Neural-network predictions for known or invented materials.

the AlAsP (P content 18.75%)/Al0.625Ga0.375As0.8125Sb0.1875 interface on a (001) GaAs substrate was studied in ML-HSE06 with spin–orbit coupling (remark: this method failed a lab check), where its barrier height for electrons going from AlAs0.8125P0.1875 to Al0.625Ga0.375As0.8125Sb0.1875 equals 0.24 eV.